Properties predicted by machine learning for known or invented materials (not first-principles results):

InRuYAs (#129)
functional: ML-HSE06
estimated band-gap energy: 0.0 eV

Na2La(CO3)2(OH) (#15)
functional: ML-HSE06
estimated band-gap energy: 6.5 eV

RuAlBa2O6 (#166)
functional: ML-HSE06
estimated band-gap energy: 2.5 eV

RbVTeO5 (P21/c)
functional: ML-HSE06
estimated band-gap energy: 4.5 eV